Approximate values: calculated results with some random noise added.

Result for a Ca atom occupying a Zr lattice site next to a Ga atom occupying a Zr lattice site in monoclinic zirconium dioxide (P2₁/c) (remark: the host may rearrange around Ca_Zr–Ga_Zr(-1); the host may rearrange around Ca_Zr(0)), approximate r²SCAN level, binding energy Eb for Ca_Zr[0] + Ga_Zr[-] → (Ca_Zr–Ga_Zr)[-] (> 0 is attractive): 1.16 eV.
Turning to a Cl atom occupying an O lattice site next to a H interstitial in monoclinic zirconium dioxide (P2₁/c), the approximate PBE0 binding energy Eb for Cl_O[+] + Hᵢ[+] → (Cl_O–Hᵢ)[2+] (> 0 is attractive) amounts to 0.40 eV.
The approximate r²SCAN value of the segregation energy from bulk Si for Tl_Ge or Tl_Si at the interface between Si and the Si₀.₇₅Ge₀.₂₅(001) substrate (0.83×10¹⁴ per cm²) (remark: the alloy is an ordered stand-in) is -0.12 eV.
Based on approximate r2SCAN+rVV10, the Wad (unrelaxed) for single-layer PtSe₂/PtTe₂ is estimated at 0.5 J/m².
Modelling 1L-PtTeSe/1L-MoₓW₁₋ₓTe₂ (x = 0.75) (remark: this method failed a lab check: barrier for holes) with approximate r2SCAN+rVV10 with HSE06 band edges, one finds that the Ev(Mo₀.₇₅W₀.₂₅Te₂) - Ev(PtTeSe) is 0.5 eV.
Next is S substituting for Si at the interface between GaP and the Si(001) substrate (1.69×10¹⁴ per cm²), where approximate r²SCAN puts the relative energy (Si site in the 2nd Si atomic layer vs. main interface site) at -0.04 eV.
